Machine-learning estimates, not calculations

estimated r2SCAN+rVV10 run on yttrium chromite (100) (Pnma)/rubidium hexachlorotellurate (110) (Fm-3m) interface finished: work of separation per unit area = 0.6 J/m2
estimated r2SCAN+rVV10 run on strontium telluride (100) (Fm-3m)/gallium nitride (10-10) (P6_3mc) interface finished: work of separation per unit area = 0.7 J/m2